Compound & Space group & System & Functional & Remark & Result \\
\hline
amorphous Si58La33Sr9 oxide & - & - & ML-r2SCAN with HSE06's shift & a learned potential made the glass; this method failed a lab check & estimated E_Tauc 6.43 eV \\
Bi2In3S7 & Aem2 & - & ML-r²SCAN & - & clamped-ion permittivity ε_∞ computed with the r2SCAN functional 7.94 \\
Gd3PoI7 & P3m1, no. 156 & - & ML-r2SCAN+rVV10 & - & estimated band gap 1.65 eV \\
Ta9Cu2BRh2S9 & Pnma, no. 62 & - & ML-HSE06 & - & estimated band gap 0.00 eV \\
Al2ZnPd8 & Immm, no. 71 & - & ML-r²SCAN & - & estimated band gap 0.00 eV \\
Cs2ZnSiSe4 & I-42m & - & ML-HSE06 & - & estimated band gap 3.40 eV \\
TiS2 contact to ML h-BN & - & - & ML-r2SCAN+rVV10 with HSE06 band edges & this method failed a lab check & n-type SBH 3.99 eV \\
AcTbSi2B & P4/mmm & (110) surface & ML-r2SCAN+rVV10 & - & surface energy 1.21 J/m2 \\